# Output of a DFT surrogate for known or invented materials (not simulated directly)

Calculations on the Zr(0001)/Ta-terminated Ta2B(001) interface with ML-r2SCAN+rVV10 (remark: this method failed a lab check) yield a work of separation of 4.10 J/m^2.

Calculations on the Li(110)/MoB2(01−12) interface with ML-r2SCAN+rVV10 (remark: this method failed a lab check) yield a work of separation of 2.64 J/m^2.

Calculations on the Bi(0001)/RhSi(110) interface with ML-r2SCAN+rVV10 (remark: this method failed a lab check) yield a work of separation of 0.92 J/m^2.

With ML-r2SCAN+rVV10, we obtain for Ca(111) on BaWO4(101) (scheelite structure) (remark: this method failed a lab check) a work of separation of 0.70 J/m^2.

Calculations on TiN(001) on B-ended ReB2(0001) (rhenium diboride structure) with ML-r2SCAN+rVV10 (remark: this method failed a lab check) yield a work of separation of 1.77 J/m^2.

Calculations on the Cd(0001)/BaF2(110) interface with ML-r2SCAN+rVV10 (remark: this method failed a lab check) yield a work of separation of 0.36 J/m^2.

Calculations on Ag(001) on LaOCl(001) (matlockite structure) with ML-r2SCAN+rVV10 (remark: this method failed a lab check) yield a work of separation of 0.42 J/m^2.

With ML-r2SCAN+rVV10, we obtain for Cu(111) on AlF3(10−10) (rhombohedral trifluoride structure) (remark: this method failed a lab check) a work of separation of 0.23 J/m^2.

Calculations on the Ta(110)/Ta-terminated tungsten carbide-structured TaN(0001) interface with ML-r2SCAN+rVV10 (remark: this method failed a lab check) yield a work of separation of 5.82 J/m^2.

With ML-r2SCAN+rVV10, we obtain for Rh(001) on Ta2C(0001) (anti-CdI2 structure) (remark: this method failed a lab check) a work of separation of 6.47 J/m^2.

Calculations on the Sc(0001)/bixbyite-structured In2O3(110) interface with ML-r2SCAN+rVV10 (remark: this method failed a lab check) yield a work of separation of 4.39 J/m^2.

With ML-r2SCAN+rVV10, we obtain for AgMg(110) on Y2Si2O7(110) (thortveitite structure) (remark: this method failed a lab check) a work of separation of 0.88 J/m^2.

Calculations on CuPd(110) on TiO2-ended BaTiO3(001) (cubic perovskite structure) with ML-r2SCAN+rVV10 (remark: this method failed a lab check) yield a work of separation of 1.48 J/m^2.

With ML-r2SCAN+rVV10, we obtain for the Nb(110)/Mo-terminated Mo2B(001) interface (remark: this method failed a lab check) a work of separation of 5.06 J/m^2.

With ML-r2SCAN+rVV10, we obtain for the In(101)/SnO2(110) interface (remark: this method failed a lab check) a work of separation of 1.33 J/m^2.

Calculations on Ni(111) on Al-ended Ti2AlN(0001) (211 MAX structure) with ML-r2SCAN+rVV10 (remark: this method failed a lab check) yield a work of separation of 4.35 J/m^2.

With ML-r2SCAN+rVV10, we obtain for the Ir(111)/GaN(11−20) interface (remark: this method failed a lab check) a work of separation of 2.29 J/m^2.

With ML-r2SCAN+rVV10, we obtain for Sb(0001) on Na2O(110) (antifluorite structure) (remark: this method failed a lab check) a work of separation of 0.60 J/m^2.

Calculations on the Ru(0001)/TaB(101) interface with ML-r2SCAN+rVV10 (remark: this method failed a lab check) yield a work of separation of 4.97 J/m^2.

With ML-r2SCAN+rVV10, we obtain for the Ni(001)/LaScO3(001) interface (remark: this method failed a lab check) a work of separation of 1.86 J/m^2.

With ML-r2SCAN+rVV10, we obtain for CuPd(110) on Nb2C(0001) (anti-CdI2 structure) (remark: this method failed a lab check) a work of separation of 4.69 J/m^2.

With ML-r2SCAN+rVV10, we obtain for the In(101)/PbWO4(001) interface (remark: this method failed a lab check) a work of separation of 0.39 J/m^2.

Calculations on Ag(001) on La2SiO5(100) (X1 oxyorthosilicate structure) with ML-r2SCAN+rVV10 (remark: this method failed a lab check) yield a work of separation of 0.78 J/m^2.

Calculations on CuPd(110) on LaPO4(001) (monazite structure) with ML-r2SCAN+rVV10 (remark: this method failed a lab check) yield a work of separation of 0.84 J/m^2.